Machine-learning estimates, not calculations

When Im-3m Li(110) grown on Pna21 ZnSiN2(010) is calculated with ML-r²SCAN+rVV10 (remark: this method failed a lab check: work of separation), the work of interfacial separation is 1.8 J/m². When P4/nmm NdOCl(001) on Pm-3m BaSnO3(110) is calculated with ML-r²SCAN+rVV10, the work of interfacial separation is 1.1 J/m². We ran ML-r²SCAN+rVV10 on R-3m CuRhO2(10-14) grown on P42/mnm MgF2(100) and found that its work of interfacial separation is 1.1 J/m². When Fd-3m LuRh2(100) grown on I4/mmm TiAl3(001) is calculated with ML-r²SCAN+rVV10, the work of interfacial separation is 4.6 J/m². We ran ML-r²SCAN+rVV10 on Fm-3m HfN(100) grown on Pm-3m HoMg(100) and found that its work of interfacial separation is 2 J/m². We ran ML-r²SCAN+rVV10 on I4/mmm Cs2HgO2(110) grown on Fm-3m Li2Te(111) and found that its work of interfacial separation is 0.7 J/m². We ran ML-r²SCAN+rVV10 on Pm-3m CuAu3(111) on Fd-3m LaRh2(111) and found that its work of interfacial separation is 3.1 J/m². We ran ML-r²SCAN+rVV10 on I4/mcm CoSn2(100) on Fd-3m LaMg2(111) and found that its work of interfacial separation is 2.5 J/m².